Estimates for ideal, clean interfaces

{"compound": "Si(111) [Fd-3m] with a KErTe2(11-20) [R-3m] overlayer", "method": "ML-predicted r2SCAN+rVV10", "work of separation [J/m²]": 1.3}
{"compound": "BaF2(110) [Fm-3m] with a V2AlC(0001) [P63/mmc] overlayer", "method": "ML-predicted r2SCAN+rVV10", "remark": "this method failed a lab check: work of separation", "work of separation [J/m²]": 0.6}
{"compound": "Pnma SrHfO3(001) on Fm-3m NaCl(100)", "method": "ML-predicted r2SCAN+rVV10", "work of separation [J/m²]": 0.5}
{"compound": "Pm-3m Cu3Au(110) on P-4m2 CdZnTe2(100) [zincblende (110)]", "method": "ML-predicted r2SCAN+rVV10", "remark": "this method failed a lab check: work of separation", "work of separation [J/m²]": 1.3}
{"compound": "P63/mmc TiSe(10-10) on R-3c LaAlO3(01-12)", "method": "ML-predicted r2SCAN+rVV10", "remark": "this method failed a lab check: work of separation", "work of separation [J/m²]": 1}
{"compound": "valentinite-type Sb2O3(100) covered by K(110)", "method": "ML-predicted r2SCAN+rVV10", "remark": "this method failed a lab check: a work of adhesion's change between two substrates", "work of separation [J/m²]": 0.5}
{"compound": "Y2C(0001) [R-3m] with a Nb2C(201) [Pnma] overlayer", "method": "ML-predicted r2SCAN+rVV10", "work of separation [J/m²]": 2.8}
{"compound": "Si3N4(10−10) (β-silicon nitride type) covered by Ta(110)", "method": "ML-predicted r2SCAN+rVV10", "remark": "this method failed its lab check", "work of separation [J/m²]": 3.4}
{"compound": "CaO(100) [Fm-3m] with a ZrIr3(100) [Pm-3m] overlayer", "method": "ML-predicted r2SCAN+rVV10", "remark": "this method failed a lab check: work of separation", "work of separation [J/m²]": 1.2}
{"compound": "Zr2Ni(101) [I4/mcm] with a TaAs(101) [I41md] overlayer", "method": "ML-predicted r2SCAN+rVV10", "work of separation [J/m²]": 3.3}
{"compound": "LaPb3(111) [Pm-3m] with a MoTe2(001) [P21/m] overlayer", "method": "ML-predicted r2SCAN+rVV10", "work of separation [J/m²]": 0.6}
{"compound": "Co2MnSi(111) [Fm-3m] with a Co2FeSi(111) [Fm-3m] overlayer", "method": "ML-predicted r2SCAN+rVV10", "work of separation [J/m²]": 6.2}
{"compound": "Pm-3m TbZn(100) on P42/mnm MoO2(001)", "method": "ML-predicted r2SCAN+rVV10", "work of separation [J/m²]": 4}
{"compound": "HfPdSn(110) [F-43m] with an YCu5(0001) [P6/mmm] overlayer", "method": "ML-predicted r2SCAN+rVV10", "remark": "this method failed a lab check: work of separation", "work of separation [J/m²]": 3.1}
{"compound": "Ba2ZnBi2(010) [Ibam] with an AgYTe2(001) [P-421m] overlayer", "method": "ML-predicted r2SCAN+rVV10", "work of separation [J/m²]": 0.7}
{"compound": "Sr2PdO3(001) [Immm] with a Lu(0001) [P63/mmc] overlayer", "method": "ML-predicted r2SCAN+rVV10", "remark": "this method failed a lab check: work of separation", "work of separation [J/m²]": 2}
{"compound": "RbIO3(11-20) [R3m] with a Ti3O(0001) [P-31c] overlayer", "method": "ML-predicted r2SCAN+rVV10", "remark": "this method failed a lab check: work of separation", "work of separation [J/m²]": 7.1}
{"compound": "Pnma FeB(001) on P6/mmm SrAg5(11-21)", "method": "ML-predicted r2SCAN+rVV10", "work of separation [J/m²]": 2.1}
{"compound": "FePt(100) [P4/mmm] with an Y4C5(110) [Pbam] overlayer", "method": "ML-predicted r2SCAN+rVV10", "work of separation [J/m²]": 3}
{"compound": "rutile-type MgF2(100) covered by Be(0001)", "method": "ML-predicted r2SCAN+rVV10", "remark": "this method failed a lab check: a work of adhesion's change between two substrates", "work of separation [J/m²]": 0.3}
{"compound": "Ti6O(0001) [P-31c] with an InTe(111) [Fm-3m] overlayer", "method": "ML-predicted r2SCAN+rVV10", "work of separation [J/m²]": 2.5}
{"compound": "P63/mmc Dy(0001) on I41/amd LuVO4(100)", "method": "ML-predicted r2SCAN+rVV10", "remark": "this method failed a lab check: work of separation", "work of separation [J/m²]": 2.4}
{"compound": "YB2(11-20) [P6/mmm] with a LaBi(100) [Fm-3m] overlayer", "method": "ML-predicted r2SCAN+rVV10", "work of separation [J/m²]": 1.4}
{"compound": "GeTe(100) [Fm-3m] with a PdP2O6(010) [Pmna] overlayer", "method": "ML-predicted r2SCAN+rVV10", "work of separation [J/m²]": 0.6}
{"compound": "I4/mmm Pt2Si(112) on I4/mmm La2BiO2(103)", "method": "ML-predicted r2SCAN+rVV10", "work of separation [J/m²]": 1.6}
{"compound": "CuInS2(110) [I-42d] with a ZrNi3(10-10) [P63/mmc] overlayer", "method": "ML-predicted r2SCAN+rVV10", "remark": "this method failed a lab check: work of separation", "work of separation [J/m²]": 2.2}
{"compound": "NaCl(100) [Fm-3m] with a ZrRu(111) [Pm-3m] overlayer", "method": "ML-predicted r2SCAN+rVV10", "remark": "this method failed a lab check: work of separation", "work of separation [J/m²]": 0.8}
{"compound": "MgB4(001) [Pnma] with a FePt(101) [P4/mmm] overlayer", "method": "ML-predicted r2SCAN+rVV10", "remark": "this method failed a lab check: work of separation", "work of separation [J/m²]": 2.9}
{"compound": "rock salt-type LiCl(001) covered by CuAu(101)", "method": "ML-predicted r2SCAN+rVV10", "remark": "this method failed a lab check: a work of adhesion's change between two substrates", "work of separation [J/m²]": 0.4}
{"compound": "AgGaTe2(110) [I-42d] with a C(0001) [P63/mmc] overlayer", "method": "ML-predicted r2SCAN+rVV10", "remark": "this method failed a lab check: work of separation", "work of separation [J/m²]": 0.2}
{"compound": "LuVO4(110) [I41/amd] with a 4H SiC(10-10) overlayer", "method": "ML-predicted r2SCAN+rVV10", "work of separation [J/m²]": 1.7}
{"compound": "HfGe2(001) [Cmcm] with an IrGe(001) [Pnma] overlayer", "method": "ML-predicted r2SCAN+rVV10", "work of separation [J/m²]": 2.4}